Learned estimates of DFT results for known or invented materials (not simulated directly):

| Formula | Symmetry | Functional | Result |
|---|---|---|---|
| NaCu2AsS4 | I-42m | ML-DFT-r2SCAN | optical dielectric constant 8.1 |
| BiCuTiO4 | Pca21 | ML-DFT-HSE06 | optical dielectric constant 5.75 |
| Ba8SbAs3S2 | Fdd2 | ML-DFT-HSE06 | optical dielectric constant 6.90 |
| niobium vanadium oxide NbVO₅ | P4₂/m, no. 84 | ML-DFT-r2SCAN | r2SCAN electronic dielectric constant 5.12 |
| Ce2Si2O7 | Fd-3m | ML-DFT-HSE06 | optical dielectric constant 3.99 |
| NaNbS2 | R3m | ML-DFT-r2SCAN | r2SCAN electronic dielectric constant 10.9 |
| cesium sodium uranium chloride Cs₃Na₂UCl₉ | P-3m1, no. 164 | ML-DFT-HSE06 | optical dielectric constant 2.64 |
| promethium gallium tin oxide Pm₃Ga₅SnO₁₄ | P321, no. 150 | ML-DFT-HSE06 | optical dielectric constant 3.58 |